{"compound": "non-crystalline Si0.65Mg0.3B0.05O1.675", "method": "ML-r2SCAN", "remark": "a learned potential made the glass", "ε(0)": 5.50}
{"compound": "non-crystalline Hf0.78Mg0.15Y0.07O1.815", "method": "ML-r2SCAN", "remark": "a learned potential made the glass", "ε(0)": 18.5}